Crystal; Space group; System; Functional; Migration energy [eV]
CdZn7Se8; F-43m, no. 216; Cd hopping between interstitial positions, ion charge: 2, path: the easiest; ML-HSE06 on a learned potential's paths; 0.57
La6CoPb2; Fm-3m, no. 225; La vacancy diffusion, path: the easiest; ML-r2SCAN on a learned potential's paths; 0.55
Y3NbO7; C222_1, no. 20; Y vacancy diffusion, ion charge: 3, path: the easiest; ML-r2SCAN on a learned potential's paths; 2.30
Lu2ZnSe4; P-3m1, no. 164; Zn hopping between interstitial positions, ion charge: 2, path: the easiest; ML-HSE06 on a learned potential's paths; 0.83
BiTb2S4; P4/nnc, no. 126; S vacancy diffusion, ion charge: -2, path: the easiest; ML-r2SCAN on a learned potential's paths; 0.77
HBO2; R-3m, no. 166; H vacancy diffusion, ion charge: 1, path: the easiest; ML-HSE06 on a learned potential's paths; 0.71
TaAl3; I4/mmm, no. 139; Al vacancy diffusion, path: the easiest; ML-r2SCAN on a learned potential's paths; 1.18
CaZn2; P6_3/mmc, no. 194; Zn hopping between interstitial positions, path: the easiest; ML-r2SCAN on a learned potential's paths; 0.10
KAsP2O7; P2_1/c, no. 14; As vacancy diffusion, ion charge: 1, path: the easiest; ML-HSE06 on a learned potential's paths; 1.28
Ra4Mn3O10; R3m; Ra migration by the vacancy mechanism, charge: 2, path: the easiest; ML-r2SCAN+U on a learned potential's paths; 1.81
Sr5NbAs5; Pbcm, no. 57; Sr hopping between interstitial positions, ion charge: 2, path: the easiest; ML-HSE06 on a learned potential's paths; 0.49
BaGa2(P2O7)2; P-1, no. 2; Ba vacancy diffusion, ion charge: 2, path: the easiest; ML-r2SCAN on a learned potential's paths; 1.85
FrRh5S8; C2/m, no. 12; Fr vacancy diffusion, ion charge: 1, path: the easiest; ML-r2SCAN on a learned potential's paths; 1.25
Ba2ZrTeO6; Fm-3m, no. 225; Zr vacancy diffusion, ion charge: 3, path: the easiest; ML-r2SCAN on a learned potential's paths; 3.51
LuPtSb; F-43m, no. 216; Sb hopping between interstitial positions, path: the easiest; ML-r2SCAN+rVV10 on a learned potential's paths; 0.83
SGa2SnO6; P-1; S migration by the vacancy mechanism, charge: 2, path: the easiest; ML-HSE06 on a learned potential's paths; 1.99
BaMgO2; Cmcm, no. 63; Ba vacancy diffusion, ion charge: 2, path: the easiest; ML-r2SCAN+U on a learned potential's paths; 1.85
Cs2Si2Ir2Se9; P-31m, no. 162; Se vacancy diffusion, ion charge: -2, path: the easiest; ML-r2SCAN+rVV10 on a learned potential's paths; 1.21
B3AlP4; P-43m, no. 215; Al hopping between interstitial positions, ion charge: 3, path: the easiest; ML-r2SCAN+rVV10 on a learned potential's paths; 1.11
NiBeSi; I-4c2, no. 120; Ni vacancy diffusion, path: the easiest; ML-r2SCAN on a learned potential's paths; 1.81
Ti3Cr2Si3; C2/m; Si migration by the vacancy mechanism, path: the easiest; ML-r2SCAN on a learned potential's paths; 1.18
Mg3YN3; Cc, no. 9; Mg vacancy diffusion, ion charge: 2, path: the easiest; ML-r2SCAN on a learned potential's paths; 1.06
BiYTe3; R3c; Y migration by the interstitial mechanism, charge: 3, path: the easiest; ML-r2SCAN on a learned potential's paths; 1.49
Bi3O2P3; I4/mmm, no. 139; O vacancy diffusion, ion charge: -2, path: the easiest; ML-r2SCAN+rVV10 on a learned potential's paths; 0.81